Surrogate-model predictions

rhombohedral Bi (01-12) on a zinc-blende ZnTe (111)B substrate | ML-estimated r2SCAN+rVV10 (remark: this method failed a lab check: work of separation) | work per unit area to separate the interface into two free surfaces: 0.4 J m-2
C40 NbGe2 (0001) on a trigonal ZrSe2 (0001) substrate | ML-estimated r2SCAN+rVV10 (remark: this method failed a lab check: work of separation) | work per unit area to separate the interface into two free surfaces: 0.8 J m-2
tetragonal Ba3SiO5 (001) on a cubic LaN (100) substrate | ML-estimated r2SCAN+rVV10 | work per unit area to separate the interface into two free surfaces: 0.7 J m-2
I4/mmm Pt2Si(101) on Cmm2 V2MoO8(010) | ML-estimated r2SCAN+rVV10 (remark: this method failed a lab check: work of separation) | work per unit area to separate the interface into two free surfaces: 1.3 J m-2